ML estimates for possibly hypothetical materials (not simulated directly).

orthorhombic AlCa3F9 (space group Pnma), F-site vacancy (V_F) by ML-r2SCAN with HSE06 band edges (remark: further charges may be stable) => transition level above valence band (0/-1) 8.36 eV
monoclinic Au2RbF7 (space group C2/c), substitutional S on the F site (S_F) by ML-r2SCAN with HSE06 band edges (remark: further charges may be stable) => transition level above valence band (0/-1) 3.17 eV
NASICON-type BaZr4P6O24, substitutional C on the O site (C_O) by ML-HSE06 (remark: further charges may be stable) => transition level above valence band (0/-1) 3.80 eV
rhombohedral HgSr2Rb4Cs8F18 (space group R-3c), F-site vacancy (V_F) by ML-r2SCAN with HSE06 band edges (remark: further charges may be stable) => transition level above valence band (0/-1) 4.64 eV